Au2Ag2Rh (No. 139), (001) face | ML-RPBE | H adsorption energy (RPBE): 0.3 eV
Al2Ba3O6 (No. 139), (001) face | an ML model of the study of adsorption in HSE06+D4 (starting from r²SCAN's structures) | hydrogen adsorption energy E_ads at the HSE06-D4 level: 0.6 eV